{"formula": "F8 Ga2 Pd1", "sg": "C2/m", "xc": "ML-r²SCAN+U", "Debye temperature from the mean lattice vibrational frequency [K]": 563}
{"formula": "Rh1 Sb1", "sg": "P63/mmc", "case": "neutral Rh-site vacancy, Rh-rich conditions", "xc": "ML-r2SCAN meta-GGA", "unrelaxed defect formation energy [eV]": 1.01}